Note: every value here is a machine-learned estimate of the named method's result; none was calculated or measured. Some random noise has been added.

The ML-predicted r2SCAN data give the segregation energy (energy change on moving the dopant from inside the semiconductor to its most stable interface site) for substitutional Sb on the Ge site sitting between the Ni2Si film and the Ge(111) surface (remark: an idealized interface) as -1.10 eV.
In ML-predicted r2SCAN, the segregation energy per atom (most stable interface position minus a position inside the semiconductor) associated with interstitial Nb at the boundary between Ge(111) and a film of Ir2Si (Co2Si type) (remark: an idealized interface) is -3.2 eV.
Method: ML-predicted r2SCAN; property: segregation energy (final minus initial energy as the dopant leaves the semiconductor interior for the best interface site); structure: the F_i defect at the interface of Si(001) with an overlayer of amorphous Zn0.7Zr0.3O1.3 (remark: an idealized interface; a learned potential made the glass); value: -1.9 eV.
Here the best-site segregation energy (interface minus semiconductor interior) for TiPt3 on Ge(001) with one Na atom in an interstitial position at the interface (remark: an idealized interface) is given by ML-predicted r2SCAN as -0.86 eV.
The ML-predicted r2SCAN interface segregation energy (referenced to the dopant inside the semiconductor, negative if the best interface site attracts it) for the Co (hcp)/Ge(110) interface with the C_i defect (remark: an idealized interface) is about -4.2 eV.
ML-predicted r2SCAN | an interface between Mg and Si(110) containing an extra B atom between lattice sites (remark: an idealized interface) | segregation energy (final minus initial energy as the dopant leaves the semiconductor interior for the best interface site) | about -3.28 eV
The segregation energy (negative when the best interface site is more stable than a site inside the semiconductor) that ML-predicted r2SCAN assigns to one Nb atom in an interstitial position at the plane of contact between Pd3B and Si(001) (remark: an idealized interface) is about -2.4 eV.
Method: ML-predicted r2SCAN; property: segregation energy (minimum dopant energy over interface sites minus its energy within the semiconductor); structure: In on the Si sublattice placed at the Sb-on-Si(111) interface (remark: an idealized interface); value: -1.01 eV.
